# Estimates from a network trained on simulations for materials that may not exist (not calculations)

formula  space group  case  method  remark  result
ZrTi15O32  P-4m2  -  ML-r²SCAN  -  electron band mass 1.73 m₀
Sr₆EuSbCl₁₀F  P4mm  temperature: 300  ML-r2SCAN+rVV10  -  r2SCAN-BTE orientationally averaged lattice thermal conductivity at 300 K in the isotopically pure limit 1.22 W m-1 K-1
Zn₂SnGeSi₂O₁₀  P-1  (110)-oriented surface  ML-r²SCAN  -  E_surf 0.92 J m-2
a-Bi₂₁Sb₁₉Se₆₀ (at.%)  -  -  ML-r2SCAN+rVV10  a learned potential made the glass  ρ 5.79 g/cm³
1L-PtTe₂ supported on NiSi₂(111)  -  -  ML-r2SCAN+rVV10 with HSE06 band edges  this method failed a lab check  φBn 0.81 eV
CaHfO₃/KₓAg₁₋ₓTaO₃ (x = 0.5), strained to SrZr₀.₅Sn₀.₅O₃ (001)  -  -  an ML model of a dielectric-dependent hybrid with spin–orbit coupling  this method failed a lab check  conduction band lineup (K₀.₅Ag₀.₅TaO₃ measured from CaHfO₃) -2.49 eV
praseodymium neodymium telluride (PrNdTe₂)  R-3m  (10-14)-oriented surface  ML-r2SCAN+rVV10  -  vacuum work function 3.03 eV
Na₆OSe₂  P-3m1  -  ML-r²SCAN  -  shear modulus 20.2 GPa
scandium bismuth telluride (ScBi₃Te₆)  R-3m  (0001)-oriented surface, from the bulk band edges  ML-HSE06  -  ionization potential (IP) 5.56 eV
largely disordered Cd on amorphous HfO2  -  -  ML-r²SCAN  a learned potential made the glass; this method failed a lab check  effective metal work function 3.93 eV
C₈H₅Br₃FNO  P-1  -  ML-r2SCAN+rVV10  -  estimated electronic band gap 3.18 eV
iron technetium oxide (Fe₃TcO₈)  C2  -  ML-r²SCAN  -  electron band mass 3.5 m₀
Y-Cu-Au compound Y₅CuAu₉  I4  -  ML-r²SCAN  -  shear modulus 33.3 GPa
a-Ga₆Sb₁₆Se₂₂S₅₆ (at.%)  -  -  ML-HSE06  a learned potential made the glass  estimated Eg excluding tail states 1.79 eV
yttrium tantalum carbide (YTaC₂)  R-3m  -  ML-r²SCAN  -  heat of formation -0.63 eV/atom
barium scandium telluride (BaSc₂Te₄)  C2/m  -  ML-HSE06  -  estimated electronic band gap 1.20 eV
Zn-Ni-Al compound ZnNiAl₄  Pmma  neutral Al-site vacancy, aluminum chemical potential at its upper limit  ML-r²SCAN  -  E_form 0.71 eV
bismuth tetrathiophosphate  Ibca  Pb incorporated on the Bi sublattice, under the most favorable growth conditions for the defect  ML-r2SCAN+rVV10 with HSE06 band edges  further charges may be stable  formation energy (EF = Eg/2) 0.20 eV
ordered Cs₀.₂₅K₀.₇₅Br  Cmmm  -  ML-r2SCAN+rVV10  -  heat of formation -1.99 eV/atom
Pt-Ag-In compound Pt₂AgIn  Fm-3m  -  ML-r²SCAN  -  shear modulus 40.2 GPa
a-B₀.₄₆Al₀.₄₅La₀.₀₉O₀.₆₇N₀.₅₅  -  -  ML-r2SCAN+rVV10  a learned potential made the glass  formation energy E_f -2.13 eV/atom
ZnCr₂GaNi₂C₂  R3m  (11-20)-oriented surface  ML-r²SCAN  -  energy of hydrogen adsorption with the regularized-restored SCAN (r²SCAN) functional -0.60 eV
bilayer TaI  -  -  ML-r2SCAN+rVV10  this method failed a lab check  energy per unit area required to separate the layers 0.307 J m-2
a-Si₀.₅₄B₀.₂₁Al₀.₁₆Y₀.₀₉O₀.₇₁N₀.₇₁  -  -  ML-r²SCAN  a learned potential made the glass  DC dielectric constant 7.8